Estimates, from a fitted model

ML-estimated energy gap [eV]
CsS8Sb5: 1.8
As5Ba6N5: 0.64
Sb2Se0.69S2.31: 1.5
AlAs0.06Sb0.94: 1.6
CuGa0.91In0.09S2 (I-42d, no. 122): 2.4
S4Y2Zn: 2.8
DyFe0.57Sc0.43O3: 2.2
LiO5SbSrW: 2.6
Ag6GeI3CO3 (P63/m): 2.0
Al4P4Ru (P1, no. 1): 1.8
K0.15Cs0.85Cl (Fm-3m, no. 225): 7.9
I2La2O20P4Pt: 2.9
AlP0.7Sb0.3: 1.9
Ag2CuPS4: 2.4
Al0.8Ga0.2N: 5.3
AlCu2GaS4 (I-4): 2.9
Bi5.99Hg0.01GeSe10: 0.46
ZnSc2Te0.2S3.8: 1.9
SmSBr: 3.1
Ni2BrN: 1.6
MgCuSe2: 1.2
AgO0.85F0.15: 1.1
Ag2CdGeO4: 1.9
AlBaNdO4: 5.6